Machine-learning estimates, not calculations

[ML-HSE06] monoclinic HfO2 [P21/c], nearest-neighbor pair of Na substituting for Hf and Al replacing a Hf atom: binding energy (positive if they attract) (Al_Hf(0) + Na_Hf(0) → Al_Hf–Na_Hf(0)) = 1.46 eV